Approximate values from a learned model for known or invented materials:

When orthorhombic CuGe6Mg5 (space group Immm, no. 71) is calculated with ML-r²SCAN, the plasma frequency ωp is 7.54 eV.
We ran ML-r²SCAN on Y3CoSn2 (space group Pnma) and found that its plasma frequency ωp is 1.30 eV.
When Y2Rh5ZnGa2 (space group P4/mbm) is calculated with ML-r²SCAN, the plasma frequency ωp is 3.29 eV.
When monoclinic OS3V2 (space group Cc, no. 9) is calculated with ML-r²SCAN+rVV10, from the Fermi surface, the mean plasma frequency is 0.77 eV.
We ran ML-r²SCAN on AcLaNdMg4Al2 (space group Pm) and found that its plasma frequency ωp is 2.32 eV.
We ran ML-r²SCAN+rVV10, from the Fermi surface on monoclinic Nb2Se6Te (space group C2/m, no. 12) and found that its mean plasma frequency is 2.05 eV.
When cubic ZnZr (space group Pm-3m, no. 221) is calculated with ML-r²SCAN, the plasma frequency ωp is 1.92 eV.
We ran ML-r²SCAN on tetragonal Ag2PtSc3 (space group P4/mmm, no. 123) and found that its plasma frequency ωp is 5.13 eV.
When monoclinic BCo6HfPd (space group C2/m, no. 12) is calculated with ML-r²SCAN, the plasma frequency ωp is 3.08 eV.
We ran ML-r²SCAN on orthorhombic ordered Mg2.5Zn0.5Pd (space group Pbam, no. 55) and found that its plasma frequency ωp is 5.91 eV.
We ran ML-r²SCAN on tetragonal AgNiPdV (space group P4mm, no. 99) and found that its plasma frequency ωp is 4.17 eV.
When tetragonal Ca5SnZn2 (space group I4/mcm, no. 140) is calculated with ML-r²SCAN, the plasma frequency ωp is 2.48 eV.
We ran ML-r²SCAN on trigonal N12Zr11 (space group P-31m, no. 162) and found that its ħω_p (r²SCAN) is 4.51 eV.
When orthorhombic AlGa10TiZr12 (space group Immm, no. 71) is calculated with ML-r²SCAN, the plasma frequency ωp is 2.36 eV.
When orthorhombic HfRhTi2 (space group Immm, no. 71) is calculated with ML-r²SCAN, the plasma frequency ωp is 3.95 eV.
When rhombohedral C2NaO2Zr3 (space group R-3m, no. 166) is calculated with ML-r²SCAN, the plasma frequency ωp is 3.46 eV.